Estimated by a model fitted to DFT

4H-CSi in P63mc, #186, Ge–S defect pair (Ge_C–S_C) by surrogate HSE06 → binding energy (energy released on pairing) for EF at the CBM -0.09 eV
monoclinic HfO2 in P21/c, Be on Hf's site next to Mn on Hf's site by ML-predicted HSE06 → binding energy (energy released on pairing) for (Be_Hf–Mn_Hf)^{-2} formed from Be_Hf^{-2} + Mn_Hf^{0} 0.43 eV
wurtzite GaN, C–F defect pair (C_N–F_i) by ML-predicted HSE06 → binding energy (energy released on pairing) for neutral defects 1.78 eV
theta-Al2O3 in C2/m, #12, Ba–Se defect pair (Ba_Al–Se_O) by ML-predicted HSE06 → binding energy (energy released on pairing) for EF at the CBM 0.34 eV